Estimated by a model fitted to DFT

ML-estimated r2SCAN+rVV10 gives Fm-3m Cu(100) on P63/mmc Li3P(0001) (remark: this method failed a lab check: work of separation) an ideal work of separation (W_sep) of 1.23 J m-2. ML-estimated r2SCAN+rVV10 gives Pbcn BiVO4(010) on I4/mmm Ba2ZrO4(110) an ideal work of separation (W_sep) of 1.23 J m-2. ML-estimated r2SCAN+rVV10 predicts that MoSi2-type TaNi2(001) deposited on SiC(110) (F-43m) (remark: this method failed a lab check: work of separation) has an ideal work of separation (W_sep) of 3.76 J m-2. ML-estimated r2SCAN+rVV10 gives I-42m NiSi3P4(100) on P21/m TiS3(001) an ideal work of separation (W_sep) of 0.18 J m-2.